Estimated by a model fitted to DFT

{"compound": "cubic yttrium(III) oxide", "system": "Be_Y-Be_i", "method": "estimated DFT-HSE06", "complex binding energy (Be_Y^{0} + Be_i^{+2} ⇌ (Be_Y–Be_i)^{+2}, isolated defects minus complex) [eV]": 1.05}